Estimates for ideal, clean interfaces

Calculations on P4/nmm AgLaOS(102) on I-42m Cu2CdGeSe4(001) with estimated r2SCAN+rVV10 yield a separation work of 0.76 J/m².
With estimated r2SCAN+rVV10, we obtain for the P6/mmm NbB$_{2}$(10$\bar{1}$1)/P4/mmm CuAu(101) interface a separation work of 2.53 J/m².
Calculations on the Pm$\bar{3}$m Cu$_{3}$Au(100)/Pm$\bar{3}$m YZn(110) interface with estimated r2SCAN+rVV10 yield a separation work of 3.05 J/m².
Calculations on Im-3m W(111) on Fm-3m LiBr(110) with estimated r2SCAN+rVV10 (remark: this method failed a lab check: work of separation) yield a separation work of 0.73 J/m².
Calculations on the I4/mmm Cs$_{2}$HgO$_{2}$(110)/P4$_{2}$/nmc HfO$_{2}$(101) interface with estimated r2SCAN+rVV10 yield a separation work of 0.88 J/m².
Calculations on Fm-3m Ir(111) on P21/m Nb2Se3(10-1) with estimated r2SCAN+rVV10 yield a separation work of 1.71 J/m².
Calculations on B-terminated TaB$_{2}$(0001) covered by Al$_{3}$Sc(111) with estimated r2SCAN+rVV10 (remark: this method has passed no lab check, and failed one on pairs that react) yield an ideal work of separation (W$_{sep}$) of 2.82 J/m².
With estimated r2SCAN+rVV10, we obtain for the P6$_{3}$mc ZnO(0001)A/R$\bar{3}$m CdCl$_{2}$(0001) interface a separation work of 0.74 J/m².
Calculations on Fd-3m ScNi2(100) on Fm-3m Cu(111) with estimated r2SCAN+rVV10 yield a separation work of 3.49 J/m².
Calculations on I4/mmm ZrAl3(001) on P4/mmm MnPt(101) with estimated r2SCAN+rVV10 yield a separation work of 3.44 J/m².
With estimated r2SCAN+rVV10, we obtain for the P2$_{1}$/m TiS$_{3}$(001)/Pbcm CaNb$_{2}$O$_{4}$(011) interface a separation work of 1.32 J/m².
Calculations on the Fd$\bar{3}$m TiW(110) [bcc (110)]/Im$\bar{3}$m Nb(110) interface with estimated r2SCAN+rVV10 yield a separation work of 5.4 J/m².
With estimated r2SCAN+rVV10, we obtain for P2/c GdTaO4(010) on I4/mmm Sm2O2Te(101) a separation work of 0.93 J/m².
Calculations on the Fm$\bar{3}$m SrF$_{2}$(110)/Amm2 BaTiO$_{3}$(100) interface with estimated r2SCAN+rVV10 yield a separation work of 1.39 J/m².
Calculations on the I4/mmm MoSi$_{2}$(110)/Fd$\bar{3}$m HfMo$_{2}$(111) interface with estimated r2SCAN+rVV10 yield a separation work of 4.86 J/m².
Calculations on the Pnnm CrB$_{4}$(100)/P6$_{3}$/mmc Os(0001) interface with estimated r2SCAN+rVV10 yield a separation work of 4.85 J/m².
With estimated r2SCAN+rVV10, we obtain for the Pm$\bar{3}$m Ti$_{3}$AlN(110)/I4/mcm Ta$_{5}$Si$_{3}$(110) interface a separation work of 4.25 J/m².
Calculations on the Pnma YCuS$_{2}$(100)/Pmn2$_{1}$ Cu$_{2}$CdSiS$_{4}$(010) interface with estimated r2SCAN+rVV10 yield a separation work of 0.75 J/m².
Calculations on Ca-terminated CaSnO$_{3}$(010) covered by Cu(111) with estimated r2SCAN+rVV10 (remark: this method failed a lab check: a work of adhesion's change between two substrates) yield an ideal work of separation (W$_{sep}$) of 0.98 J/m².
With estimated r2SCAN+rVV10, we obtain for the Cmc2$_{1}$ BaMgF$_{4}$(010)/Fd$\bar{3}$m Ge(100) interface a separation work of 0.35 J/m².
With estimated r2SCAN+rVV10, we obtain for the P4/mmm MnAl(001)/P$\bar{3}$1m Ta$_{2}$N(11$\bar{2}$$\bar{1}$) interface a separation work of 4.17 J/m².
With estimated r2SCAN+rVV10, we obtain for the Immm Nb$_{3}$B$_{4}$(101)/Fm$\bar{3}$m CdF$_{2}$(111) interface (remark: this method failed a lab check: work of separation) a separation work of 1.94 J/m².
Calculations on the Pm$\bar{3}$m BaMoO$_{3}$(100)/P6/mmm YB$_{2}$(10$\bar{1}$0) interface with estimated r2SCAN+rVV10 yield a separation work of 3.99 J/m².
With estimated r2SCAN+rVV10, we obtain for the Pm$\bar{3}$m NbIr$_{3}$(110)/I$\bar{4}$2m Cu$_{2}$ZnGeSe$_{4}$(001) interface (remark: this method failed a lab check: work of separation) a separation work of 2.38 J/m².